Within ML-r2SCAN+rVV10, the Pt(100)–1L BiOCl interface is found to have an energy per unit area to separate the interface into unrelaxed slabs of 0.65 J/m².
hexagonal VB2(10-11)/orthorhombic NiGe(001), coincidence cell 2 was studied in ML-r2SCAN+rVV10 (remark: this method failed a lab check), where its work of interfacial separation equals 2.34 J/m².